| crystal | space group | system | theory | remark | result |
|---|---|---|---|---|---|
| Ba0.5Sr0.5Ti0.5Ge0.5O3/BaTiO3 interface, strained to BaSn0.25Ti0.75O3 (001) | - | - | an ML model of a dielectric-dependent hybrid + spin-orbit coupling | this method failed a lab check | valence band offset ΔEv (positive if lower in BaTiO3) -0.09 eV |
| LaBiAl2O6 | Cmc21, No. 36 | (010) surface, from the bulk band edges | ML-HSE06 hybrid DFT | - | ionization potential (IP) 6.77 eV |
| BiPd2F8 | C2/m, No. 12 | - | ML-HSE06 hybrid DFT | - | predicted band gap Eg 0.00 eV |
| La3ZnCd2Co6Bi3 | P4/mmm, No. 123 | neutral vacant Zn site (Va_Zn), Zn-rich limit | ML-r2SCAN meta-GGA | - | formation energy E_f 1.02 eV |